Estimates, from a fitted model

Columns: ML-estimated Debye characteristic temperature [K]; ML-estimated total thermal conductivity [W/(m K)]
manganese copper silicide (MnCu2Si) is 339 26.9
Fe0.74Co0.26As2 is 477 7.3
Al-Zn compound Al0.97Zn0.03 is 439 162
Co5PNd2 is 296 4.01
magnesium platinum palladium antimonide (MgPt0.075Pd1.175Sb) is 272 28.7
terbium erbium ruthenium silicide (Tb0.08Er0.92Ru2Si2) is 355 26.1
MnHo4S8 is 275 1.35
barium ruthenium oxide (Ba3Ru2O7) is 349 2.32
KRh2Se3.8Te0.2 is 199 1.84
BaVSe2O7 [P21/c] is 287 1.34
tantalum palladium cobalt telluride (TaPd0.9Co0.1Te5) is 162 17.8
lanthanum platinum silicide (LaPt1.3Si0.7) is 205 7.6